Estimated by a model fitted to DFT

ML-predicted r2SCAN+rVV10 predicts that P21/m ZrS3(001) on P63/mmc InSe(0001) has a work of separation of 0.27 J m⁻².
ML-predicted r2SCAN+rVV10 predicts that an I4/mcm W₂B(001)/P4/nmm CaHI(001) stack (remark: this method failed a lab check: work of separation) has a work of separation of 0.55 J m⁻².
ML-predicted r2SCAN+rVV10 gives a Pm3̄m TbMg(110)/I4/mmm Ba₄Sb₂O(101) stack (remark: this method failed a lab check: work of separation) a work of separation of 0.87 J m⁻².
ML-predicted r2SCAN+rVV10 predicts that a P6₂22 NbGe₂(101̄0)/Pm3̄n Mo₃Ga(100) stack has a work of separation of 4.4 J m⁻².